# Approximate values from a learned model for materials that may not exist (not calculations)

With ML-HSE06, on the structure from r2SCAN+U, we obtain for Tl₂Gd₂Se₃SO₁₆ (space group P-4) an electronic permittivity of 3.12.